Neural-network predictions for real and hypothetical materials (not calculations).

According to ML-DFT-r2SCAN, Ca2SiO5 (Imm2) has a shear modulus μ of 37.6 GPa.

According to ML-DFT-r2SCAN, Th3Co2Si3 (Cmcm) has a shear modulus μ of 53 GPa.

According to ML-DFT-r2SCAN, Al₃PdIn₄ (P4/mmm) has a shear modulus μ of 14.9 GPa.

At the ML-DFT-r2SCAN level, Al6PdPt2 (P-1) shows a shear modulus μ of 56 GPa.